ML-r²SCAN+U predicts that K₃MgV₂F₉ (P3̄m1) has a mean electron effective mass of 0.5 m_e.

ML-r²SCAN+rVV10 predicts that Ge10H14MnN8O2 (P-1) has a mean electron effective mass of 0.8 m_e.

ML-r²SCAN+rVV10 predicts that CsRb₂Cd₂I₇ (I4/mmm) has a mean electron effective mass of 0.3 m_e.

ML-r²SCAN+rVV10 gives Ba2GaGeP (P21/m) a mean electron effective mass of 0.5 m_e.

ML-r²SCAN+U gives Mg2Mn2SiC3O12 (P-1) a mean electron effective mass of 2.5 m_e.

ML-r²SCAN+rVV10 gives C₁₄H₁₄N₄O₂ (P1̄) a mean electron effective mass of 5 m_e.

ML-r²SCAN predicts that Rb2SeO4 (Pnma) has a mean electron effective mass of 0.6 m_e.

ML-r²SCAN predicts that Zr₂Ni₂BiP (Pm) has a mean electron effective mass of 0.8 m_e.

ML-r²SCAN+rVV10 predicts that C4H12F6N10Ti (P-1) has a mean electron effective mass of 20 m_e.

ML-r²SCAN+rVV10 gives Ba(OH)2·3H2O (Pnma) a mean electron effective mass of 0.5 m_e.

ML-r²SCAN+rVV10 gives C₁₂H₁₁I₂GeO₂ (P1̄) a mean electron effective mass of 4 m_e.

ML-r²SCAN+U predicts that Na₂PbCuO₄ (P2/m) has a mean electron effective mass of 0.5 m_e.